Properties predicted by machine learning for possibly hypothetical materials (not simulated directly).

When the (10-2) surface of MgB3GeN5 [P21] is calculated with ML-DFT (r2SCAN), the ionization potential is 5.32 eV.

When LaBiO2I2 [P-1] is calculated with ML-r²SCAN+rVV10, the predicted band gap is 2.83 eV.